Estimated by a model fitted to DFT

* O4SiZr (space group I4_1/amd, tetragonal), interstitial calcium (Ca_i) diffusion, zircon-type, q=+2: ML-predicted HSE06 migration barrier 0.22 eV
* HfO2 (space group P2_1/c, monoclinic), interstitial iron (Fe_i) diffusion, monoclinic, q=+1: ML-predicted r²SCAN migration barrier 2.83 eV